These calculated values have been blurred a little, so none is exact.

Entry for H_i diffusion in silicon (Si) (charge state -1): approximate DFT-HSE06 migration barrier for 3D percolation = about 0.2 eV.
With exchange and correlation described by approximate DFT-r2SCAN, the energy barrier for migration within the (0 0 1) plane for Pt_i diffusion in bulk 2H-tungsten diselenide (charge state 0) is 1.08 eV.
Density functional theory with approximate DFT-r2SCAN puts the barrier to migration in the [0 1 0] direction for Cr migration by the vacancy mechanism in NiSi (Pnma, orthorhombic, on Ni's site, paired with a vacancy of Ni) at about 2.25 eV.
The table lists the approximate DFT-HSE06 migration barrier for 3D percolation for Al_i diffusion in zinc blende boron arsenide (charge state +3) as 2.01 eV.
Next is As_i diffusion in θ-alumina (charge state -1), where approximate DFT-r2SCAN puts the barrier to migration in the [0 1 0] direction at about 0.07 eV.
In this work, the barrier to migration in the [0 0 1] direction for C_i diffusion in rutile tin dioxide (charge state +4) at the approximate DFT-r2SCAN level is 0.95 eV.
This section concerns the oxygen–vacancy pair moving on the sulfur sublattice in zinc blende ZnS (charge state 0), whose migration barrier for 3D percolation in approximate DFT-r2SCAN is 2.6 eV.
The approximate DFT-HSE06 result for the migration barrier for 3D percolation of Ag_i diffusion in rhombohedral yttrium oxyfluoride (charge state +1) is 2.7 eV.
For reference, the approximate DFT-r2SCAN migration barrier for 3D percolation for Si_i diffusion in zinc selenide (ZnSe) (charge state +2) is about 1.23 eV.
For Mo_i diffusion in zircon-type hafnium silicate (charge state +2, unpaired electrons: 2), the approximate DFT-HSE06 barrier to migration in the [0 0 1] direction is about 1.25 eV.
Note on the zirconium–vacancy pair moving on the gallium sublattice in gallium arsenide (GaAs) (charge state -2): migration barrier for 3D percolation with approximate DFT-HSE06 is about 1.89 eV.
With exchange and correlation described by approximate DFT-HSE06, the energy barrier for migration within the (0 0 1) plane for Cr_i diffusion in rhombohedral yttrium oxyfluoride (charge state +3, unpaired electrons: 3) (remark: r2SCAN's barrier changed by +0.56 eV from the smaller supercell to the larger, so it may not be converged in the cell's size; In r2SCAN the search met a form with two or more host atoms on other elements' sites, 2.6 eV under the path's top) is about 3.16 eV.
Using approximate DFT-r2SCAN, we find that the energy barrier for migration within the (0 0 1) plane for P_i diffusion in bulk 2H-tungsten diselenide (charge state +1) (remark: r2SCAN's barrier changed by +0.12 eV from the smaller supercell to the larger, so it may not be converged in the cell's size; At the lowest form or the saddle a carrier is only weakly bound, and spreads over much of the supercell) is 1.67 eV.
Our approximate DFT-r2SCAN estimate of the energy barrier for migration within the (0 0 1) plane for the platinum–vacancy pair moving on the titanium sublattice in hcp titanium is about 0.8 eV.
